Task: estimate the ML-r²SCAN result for the K2PbO2 (111) surface in P-1, triclinic.
Answer: specific surface energy 0.25 J m-2

Task: estimate the ML-r²SCAN result for the Na3BaGe3 (11-21) surface in P6_3/m, hexagonal.
Answer: specific surface energy 0.44 J m-2

Q: What does ML-r²SCAN give for the La14Al2Pt7N22 (010) surface in C2/c, monoclinic?
A: The specific surface energy is 1.21 J m-2.

Task: estimate the ML-r²SCAN result for the K2NiFe(CN)6 (110) surface in Fm-3m, cubic.
Answer: specific surface energy 0.62 J m-2